Estimates for ideal, clean interfaces

1. tetragonal FePt(001)/hexagonal ThNi$_2$(10$\bar{1}$0) interface: ML-estimated r2SCAN+rVV10 W$_{sep}$ 4.66 J/m2
2. cubic Ca$_3$PN(100)/cubic BaS(100) interface: ML-estimated r2SCAN+rVV10 W$_{sep}$ 0.81 J/m2
3. N-ended MoN(11$\bar{2}$0) (δ-MoN type) with an Al$_3$Sc(111) overlayer: ML-estimated r2SCAN+rVV10 (remark: this method has passed no lab check, and failed one on pairs that react) W$_{sep}$ 2.5 J/m2
4. hexagonal MoP(10$\bar{1}$1)/tetragonal Nb$_{21}$S$_8$(100) interface: ML-estimated r2SCAN+rVV10 W$_{sep}$ 3.78 J/m2
5. tetragonal ZrSiSe(001)/orthorhombic YSi(001) interface: ML-estimated r2SCAN+rVV10 W$_{sep}$ 1 J/m2
6. cubic Mo(100)/cubic LaRh$_2$(100) interface: ML-estimated r2SCAN+rVV10 W$_{sep}$ 4.12 J/m2
7. tetragonal Ni$_3$P(100)/cubic TiPtGe(110) interface: ML-estimated r2SCAN+rVV10 (remark: this method failed a lab check: work of separation) W$_{sep}$ 3.4 J/m2
8. C2/m Pt3Si(110) on Fd-3m LaPt2(111): ML-estimated r2SCAN+rVV10 W$_{sep}$ 3.61 J/m2
9. Fm-3m Ac(100) on P6422 TaSi2(0001): ML-estimated r2SCAN+rVV10 W$_{sep}$ 2.56 J/m2
10. orthorhombic SrZrO$_3$(010)/orthorhombic Sr$_3$P$_4$(100) interface: ML-estimated r2SCAN+rVV10 W$_{sep}$ 0.92 J/m2
11. MgB-ended MgB$_2$(10$\bar{1}$4) (aluminium diboride type) with an Au(001) overlayer: ML-estimated r2SCAN+rVV10 (remark: this method has passed no lab check, and failed one on pairs that react) W$_{sep}$ 2.65 J/m2
12. rhombohedral PdCoO$_2$(0001)/hexagonal Ho(10$\bar{1}$1) interface: ML-estimated r2SCAN+rVV10 W$_{sep}$ 5.9 J/m2
13. orthorhombic YGe$_3$(001)/monoclinic In$_6$S$_7$(101) interface: ML-estimated r2SCAN+rVV10 (remark: this method failed a lab check: work of separation) W$_{sep}$ 0.87 J/m2
14. Pm-3m ScAl3(111) on P21/c MoO2(10-1): ML-estimated r2SCAN+rVV10 W$_{sep}$ 2.8 J/m2
15. monoclinic NbTe$_2$(10$\bar{1}$)/orthorhombic Co$_2$Si(100) interface: ML-estimated r2SCAN+rVV10 W$_{sep}$ 2.28 J/m2
16. cubic Ti$_2$C(100)/hexagonal Ru(10$\bar{1}$0) interface: ML-estimated r2SCAN+rVV10 W$_{sep}$ 4.54 J/m2